These calculated values have been blurred a little, so none is exact

We ran approximate hybrid DFT (HSE06) on a nearest-neighbor Ag_{Si}–H_{i} pair in diamond cubic silicon in Fd-3m, cubic and found that its binding energy Eb (neutral pair from neutral constituents, > 0 is attractive) is 2.07 eV.